Surrogate-model predictions

According to ML-HSE, a vacancy of O next to interstitial vanadium (V, which isn't a vacancy) in monoclinic HfO2 (space group P21/c) (remark: shallow levels aren't counted) has a (0/+) charge transition level below the CBM of 1.58 eV.